Neural-network predictions for materials that may not exist

ML-DFT-HSE06 run on La4Y2Sc3Co3O18 [P2_1/c, #14] finished: predicted E_g = 3.88 eV
ML-DFT-HSE06 run on Bi4MgS7 [Cm] finished: predicted E_g = 1.60 eV
ML-DFT-HSE06 run on SrYGaO4 [P2_1/c, #14] finished: predicted E_g = 5.29 eV
ML-DFT-HSE06 run on CuAlSnS4 [I-4, #82] finished: predicted E_g = 2.34 eV
ML-DFT-HSE06 run on C5H5CdIN6O [P21/c] finished: predicted E_g = 3.86 eV
ML-DD-r²SCANH with spin-orbit coupling run on Sr3Sn4P6 [P21/m] finished: predicted E_g = 1.24 eV
ML-DFT-HSE06 run on Ca7Zr7Ti10PS31 [P-6] finished: predicted E_g = 0.42 eV
ML-DFT-HSE06 run on Hg4ZnO5 [I4] finished: predicted E_g = 0.46 eV
ML-DFT-HSE06 run on La3ReO6Br3 [P63/m] finished: predicted E_g = 2.11 eV
ML-G0W0 with spin-orbit coupling run on ordered In0.75Ga1.25O3 [Ia-3d, #230] finished: predicted E_g = 3.88 eV
ML-DFT-HSE06 run on Y6Te2S [C2/m] finished: predicted E_g = 0.00 eV
ML-DFT-HSE06 run on NaGa(AsO4)F [C2/c, #15] finished: predicted E_g = 5.15 eV
ML-DD-r²SCANH with spin-orbit coupling run on Pb2ZrSe4 [Pbam] finished: predicted E_g = 1.22 eV
ML-DFT-HSE06 run on Bi2Mg6Al3AsTe6 [P31m, #157] finished: predicted E_g = 1.66 eV
ML-DFT-HSE06 run on NaLa4TaMo2N10 [I-4m2, #119] finished: predicted E_g = 2.13 eV
ML-DFT-HSE06 run on Y7Si4O16 [P2_1/c, #14] finished: predicted E_g = 2.36 eV
ML-DFT-HSE06 run on ZnSnGe4Au12 [P3, #143] finished: predicted E_g = 0.00 eV
ML-DFT-HSE06 run on Sr3InAsP2 [Cmce, #64] finished: predicted E_g = 1.32 eV
ML-DFT-HSE06 run on MgVO(PO4) [P-1, #2] finished: predicted E_g = 2.73 eV
ML-GW (G0W0 from r²SCAN) run on Sr2SiS4 [Pnma, #62] finished: predicted E_g = 5.17 eV
ML-DFT-HSE06 run on K2ReCl4F2 [I4/mmm, #139] finished: predicted E_g = 3.25 eV
ML-DFT-HSE06 run on Li2TlAlSe4 [I-4, #82] finished: predicted E_g = 2.36 eV
ML-DFT-HSE06 run on K2Pt(CN)4I2 [P2_1/c, #14] finished: predicted E_g = 2.63 eV
ML-DFT-HSE06 run on LiGdZnAl [F-43m] finished: predicted E_g = 0.00 eV
ML-G0W0 with spin-orbit coupling run on Ge31Bi3As9 [Iba2, #45] finished: predicted E_g = 0.56 eV
ML-DFT-HSE06 run on Ba4Ra2Ru2CO12 [P-1, #2] finished: predicted E_g = 1.79 eV
ML-DFT-HSE06 run on BiNiNbO5 [P-1, #2] finished: predicted E_g = 3.94 eV
ML-DFT-HSE06 run on KRbPa2O5F2 [P-3m1, #164] finished: predicted E_g = 4.82 eV
ML-DFT-HSE06 run on Ca2Mg3Sb10F60 [P-1] finished: predicted E_g = 7.03 eV
ML-DFT-HSE06 run on H23C21SN5O5 [P2_1, #4] finished: predicted E_g = 3.38 eV
ML-DD-r²SCANH run on BiSbO3 [Cmme] finished: predicted E_g = 3.09 eV
ML-DFT-HSE06 run on CaBr2 [Pnma] finished: predicted E_g = 5.81 eV